Task: estimate the ML-r2SCAN+rVV10 result for a-Si₃₀.₈Al₆.₈O₄₃.₇N₁₈.₇ (remark: a learned potential made the glass).
Answer: formation energy -2.33 eV/atom

Q: What does ML-r²SCAN give for Mg4 O9 Sn2 [C2/c, #15]?
A: The static permittivity is 9.6.

Q: What does ML-r2SCAN+rVV10 give for the (0001) surface of Pb2SbI [R-3m]?
A: The surface energy is 0.29 J/m².

Q: What does ML-HSE give for C_Sb in Al1 Ga3 Sb4 [P-43m, #215] (remark: further charges may be stable)?
A: The transition level above valence band (0/-1) is 0.03 eV.

Task: estimate the ML-r²SCAN result for a dilute Mn solute in Ag [Fm-3m].
Answer: heat of solution from its element 0.21 eV

Q: What does ML-HSE give for a (510)-oriented surface of O5 Si2 Zn1 [C222₁, #20] (from the bulk band edges)?
A: The ionization potential is 9.23 eV.

Q: What does ML-r²SCAN give for Ge1 O4 Th1 [I4₁/a, #88]?
A: The mean linear thermal expansion at 300 K is 4.8 ppm/K.

Q: What does ML-r2SCAN+rVV10 with HSE06 band edges give for single-layer indium monoselenide on a 1T-TaSe₂ electrode (remark: this method failed a lab check)?
A: The electron barrier is 0.84 eV.

Task: estimate the ML-r²SCAN result for a (02-21)-oriented surface of N1 Ti4 [P-3m1, #164].
Answer: surface energy 2.10 J/m²

Task: estimate the ML-r2SCAN+rVV10 with HSE06 band edges result for the NbBO₄(100)/manganese phosphorus trisulfide (001) interface.
Answer: valence offset (film less substrate) -2.23 eV

Q: What does ML-r²SCAN give for Al2 S4 Sr1 [I-4, #82]?
A: The hole mass is 2.51 m_e.

Task: estimate the ML-r2SCAN with HSE06 band edges result for I_O in Ca1 O6 V2 [C2/m, #12] (under the most favorable growth conditions for the defect) (remark: further charges may be stable).
Answer: formation energy with Fermi level in mid gap 1.16 eV

Q: What does ML-r²SCAN give for a (110)-oriented surface of H1 O4 Pb1 V1 [Pc, #7]?
A: The ionization potential is 6.48 eV.

Q: What does ML-r²SCAN give for Cs1 F6 Na3 Rb2 [C2/m, #12]?
A: The hole mass is 7.1 m_e.

Task: estimate the ML-r²SCAN result for a (001)-oriented surface of Bi1 Mo1 O7 Os1 [P2₁, #4].
Answer: ionization potential 6.86 eV

Task: estimate the ML-r²SCAN result for the CdRu/a-Al₂O₃ interface (remark: a learned potential made the glass; this method failed a lab check).
Answer: effective work function 3.88 eV